{"compound": "SbS2F6", "space_group": "No. 2", "system": "V_F center", "method": "ML-HSE06", "remark": "further charges may be stable", "transition level above valence band (0/-1) [eV]": 2.58}
{"compound": "ordered Ga0.75Al0.25Sb", "space_group": "No. 215", "system": "Si_Ga center", "method": "ML-r2SCAN+rVV10 with HSE06 band edges", "remark": "further charges may be stable", "transition level above valence band (0/-1) [eV]": 1.15}
{"compound": "Au2O3", "space_group": "No. 43", "system": "N_O center", "method": "ML-DD-RSH-CAM", "remark": "further charges may be stable", "transition level above valence band (0/-1) [eV]": 2.40}
{"compound": "Al4SnO7", "space_group": "Pmn21", "system": "N on O's site", "method": "ML-r2SCAN with HSE06 band edges", "remark": "further charges may be stable", "transition level above valence band (0/-1) [eV]": 2.07}
{"compound": "NaAsSe3", "space_group": "P21/c", "system": "Na vacancy", "method": "ML-r2SCAN+rVV10 with HSE06 band edges", "remark": "further charges may be stable", "transition level above valence band (0/-1) [eV]": 0.45}
{"compound": "ZnWO4", "space_group": "No. 13", "system": "Li_Zn center", "method": "ML-r2SCAN with HSE06 band edges", "remark": "further charges may be stable", "transition level above valence band (0/-1) [eV]": 0.69}
{"compound": "SrTeSe2", "space_group": "Pm", "system": "N on Se's site", "method": "ML-r2SCAN+rVV10 with HSE06 band edges", "remark": "further charges may be stable", "transition level above valence band (0/-1) [eV]": 0.05}
{"compound": "RbAuPSe2S", "space_group": "C2/m", "system": "N on S's site", "method": "ML-r2SCAN+rVV10 with HSE06 band edges", "remark": "further charges may be stable", "transition level above valence band (0/-1) [eV]": 0.68}
{"compound": "CaB2Se4", "space_group": "No. 66", "system": "K_Ca center", "method": "ML-r2SCAN+rVV10 with HSE06 band edges", "remark": "further charges may be stable", "transition level above valence band (0/-1) [eV]": 0.23}
{"compound": "ZnSnP2", "space_group": "No. 122", "system": "Ge_P center", "method": "ML-HSE06", "remark": "further charges may be stable", "transition level above valence band (0/-1) [eV]": 0.45}
{"compound": "BeSnSb2", "space_group": "No. 122", "system": "Cu_Be center", "method": "ML-DD-RSH-CAM", "remark": "further charges may be stable", "transition level above valence band (0/-1) [eV]": 0.00}
{"compound": "scheelite CaWO4", "system": "H_i center", "method": "ML-DD-RSH-CAM", "remark": "further charges may be stable", "transition level above valence band (0/-1) [eV]": 5.87}